- Mg4P2IBr (I-42m): ML-r²SCAN+rVV10 hole density-of-states effective mass 4 m_e
- triclinic NiCo2SnO6 (P1): ML-r²SCAN+U hole density-of-states effective mass 7 m_e
- monoclinic Rb2MoO2Br4 (C2/m): ML-r2SCAN meta-GGA hole density-of-states effective mass 3.7 m_e
- K3HF2 (Immm): ML-r2SCAN meta-GGA hole density-of-states effective mass 7 m_e
- triclinic Ra2(Se2O5)(SeO3) (P-1): ML-r2SCAN meta-GGA hole density-of-states effective mass 9 m_e
- monoclinic AcSnTaO6 (C2): ML-r2SCAN meta-GGA hole density-of-states effective mass 7 m_e
- Lu3Au3Sb4 (I-43d): ML-r2SCAN meta-GGA hole density-of-states effective mass 5 m_e
- monoclinic PbO10N2B8Br2 (C2/m): ML-r²SCAN+rVV10 hole density-of-states effective mass 5 m_e
- Ca2OBr2 (P21/c): ML-r2SCAN meta-GGA hole density-of-states effective mass 9 m_e
- cubic Ba2MnUO6 (Fm-3m): ML-r²SCAN+U hole density-of-states effective mass 6 m_e
- monoclinic CaLu2HfSe6 (C2/m): ML-r2SCAN meta-GGA hole density-of-states effective mass 0.7 m_e
- monoclinic BaAg2PdF8 (P2/m): ML-r2SCAN meta-GGA hole density-of-states effective mass 9 m_e